All results below come from a machine-learned surrogate that estimates what the named method would give; none is a calculation or measurement. Some random noise has been added.

Modelling the 1NN complex of a single B atom replacing Ti with Co at a site normally held by Sr in tetragonal SrTiO3 with ML-estimated HSE06, one finds that the neutral binding energy (referenced to the two isolated neutral defects, positive if pairing is favoured) is 2.90 eV.
The entry for a single P atom replacing O and the Br_O substitutional defect on neighbouring sites in hexagonal La2O3 records the ML-estimated HSE06 binding energy (separated minus paired, all defects neutral) as 2.6 eV.
Turning to F at a site normally held by P immediately neighbouring a single As atom replacing In in zinc-blende InP, the ML-estimated HSE06 neutral-state binding energy amounts to 1.7 eV.
For the binding energy for an extra Pt atom between lattice sites paired with the H_i defect at nearest-neighbour distance in SnO (remark: all defects neutral), the ML-estimated HSE06 value is 1.6 eV.
If you need the pair dissociation energy (energy needed to split the neutral pair into isolated neutral defects) for the nearest-neighbour configuration of the Li interstitial and the Cd-on-Hf substitution in HfO2 (P21/c), ML-estimated HSE06 gives 5.3 eV.
For reference, the ML-estimated HSE06 pair binding energy (neutral charge states, negative if unbound) for the W_i defect in the first coordination shell of one Te atom in place of a host O atom in α-Al2O3 is 0.6 eV.
For interstitial Ru and an interstitial Zn atom in adjacent positions in the zinc-blende AlAs lattice, the association energy (energy released on pairing, with all species neutral) expected from ML-estimated HSE06 is 0.7 eV.
For a pair of adjacent defects in Si2N2O (Cmc21) comprising a single Sc interstitial and interstitial Ta (remark: all defects neutral), the pairwise binding energy at the ML-estimated HSE06 level of theory is 0.9 eV.
